Neural-network predictions for materials that may not exist (not calculations):

- Ca1 Mn3 O18 Sn6 Zr1 [P$\bar{4}$m2, #115]: ML-DFT (r2SCAN) E(lowest non-FM order) − E(FM) -12 meV per magnetic atom
- Cu2 Mg2 Pt1 [Immm, #71]: ML-DFT (r2SCAN) lateral contraction ratio ν 0.344